{"formula": "Ag2BaSiS4", "sg": "I-42m", "case": "Ag migration by the vacancy mechanism, charge: 1, path: the easiest", "xc": "ML-r2SCAN on a learned potential's paths", "migration barrier E_m [eV]": 0.5}
{"formula": "yttrium vanadium oxide (YV3O9)", "sg": "P2_1/m, monoclinic", "case": "yttrium vacancy hopping, ion charge: 3, path: the easiest", "xc": "ML-HSE06 on a learned potential's paths", "migration barrier E_m [eV]": 2.5}
{"formula": "Sb2Se3", "sg": "Pnma", "case": "Se migration by the vacancy mechanism, charge: -2, path: the easiest", "xc": "ML-r2SCAN+rVV10 on a learned potential's paths", "migration barrier E_m [eV]": 0.6}
{"formula": "niobium stannide (Nb3Sn)", "sg": "P6_3/mmc, hexagonal", "case": "niobium vacancy hopping, path: the easiest", "xc": "ML-r2SCAN on a learned potential's paths", "migration barrier E_m [eV]": 0.9}